Surrogate-model predictions

## monoclinic HfO2 [P21/c], substitutional W on the Hf sublattice paired with a Li interstitial
estimated HSE06 results
binding energy (positive if they attract) (W_Hf(0) + Li_i(+1) → W_Hf–Li_i(+1)): 0.15 eV

## sphalerite (ZnS), one Hf atom in place of a host Zn atom adjacent to the Zn vacancy
ML-HSE06 results
binding energy (positive if they attract) (Hf_Zn(+2) + v_Zn(-2) → Hf_Zn–v_Zn(0)): 1.9 eV

## wurtzite AlN [P63mc], one Mn atom in place of a host Al atom immediately neighbouring As occupying one N site
estimated HSE06 results
complex binding energy with E_F at the conduction band's bottom: 0.32 eV

## bulk 2H-MoS2, yttrium in place of one molybdenum atom next to a missing molybdenum atom
surrogate HSE06 results
binding energy (attraction positive) for Y_Mo(-2) + v_Mo(-1) → Y_Mo–v_Mo(-3): 0.81 eV